Compound & Space group & System & Theory & Surface formation energy [J m⁻²] \\
\hline
TaNbMnB$_{4}$ & Imm2 & (110) slab & ML-GGA-PBEsol & 3.0 \\
Rb$_{3}$BS$_{3}$ & P2$_{1}$/c & (001) slab & ML-r2SCAN+rVV10 & 0.3 \\